{"compound": "strontium sulfide (100)/barium zinc fluoride (010) interface", "method": "ML-r2SCAN+rVV10", "remark": "this method failed a lab check", "W_sep [J/m^2]": 0.57}
{"compound": "R-3c IrF3(10-11) on Pm-3m SrTiO3(100)", "method": "ML-r2SCAN+rVV10", "remark": "this method failed a lab check", "W_sep [J/m^2]": 2.04}
{"compound": "gadolinium tantalate (001)/nickel tungstate (120) interface", "method": "ML-r2SCAN+rVV10", "remark": "this method failed a lab check", "W_sep [J/m^2]": 1.23}
{"compound": "P-3m1 HfSe2(0001) on P63/mmc InSe(0001)", "method": "ML-r2SCAN+rVV10", "remark": "this method failed a lab check", "W_sep [J/m^2]": 0.24}
{"compound": "cadmium telluride (110)/Bi12GeO20 (110) interface", "method": "ML-r2SCAN+rVV10", "remark": "this method failed a lab check", "W_sep [J/m^2]": 0.38}
{"compound": "Ti3AlC (110)/rubidium chloride (100) interface", "method": "ML-r2SCAN+rVV10", "remark": "this method failed a lab check", "W_sep [J/m^2]": 0.72}
{"compound": "copper dialuminide (101)/tantalum dioxide (100) interface", "method": "ML-r2SCAN+rVV10", "remark": "this method failed a lab check", "W_sep [J/m^2]": 1.36}
{"compound": "Pnma ZrGe(010) on P-3m1 BaMg2P2(0001), fit 3", "method": "ML-r2SCAN+rVV10", "remark": "this method failed a lab check", "W_sep [J/m^2]": 1.25}
{"compound": "calcium oxide (100)/ruthenium diboride (100) interface", "method": "ML-r2SCAN+rVV10", "remark": "this method failed a lab check", "W_sep [J/m^2]": 1.24}
{"compound": "Bi2Se3O10 (100)/Zn3Mo2O9 (001) interface", "method": "ML-r2SCAN+rVV10", "remark": "this method failed a lab check", "W_sep [J/m^2]": 0.58}
{"compound": "ruthenium dioxide (101)/boron suboxide (10-11) interface", "method": "ML-r2SCAN+rVV10", "remark": "this method failed a lab check", "W_sep [J/m^2]": 3.78}
{"compound": "P63/mmc ZrNi3(10-11) on Cmcm ZrSi2(021)", "method": "ML-r2SCAN+rVV10", "remark": "this method failed a lab check", "W_sep [J/m^2]": 4.18}
{"compound": "dititanium carbide (100)/SrCaGe (001) interface", "method": "ML-r2SCAN+rVV10", "remark": "this method failed a lab check", "W_sep [J/m^2]": 1.50}
{"compound": "Amm2 BaTiO3(100) on I41/amd HfSiO4(110)", "method": "ML-r2SCAN+rVV10", "remark": "this method failed a lab check", "W_sep [J/m^2]": 1.18}
{"compound": "technetium (0001)/ruthenium (0001) interface", "method": "ML-r2SCAN+rVV10", "remark": "this method failed a lab check", "W_sep [J/m^2]": 5.96}
{"compound": "R3m InSe(0001) on P2/c GdTaO4(001)", "method": "ML-r2SCAN+rVV10", "remark": "this method failed a lab check", "W_sep [J/m^2]": 0.33}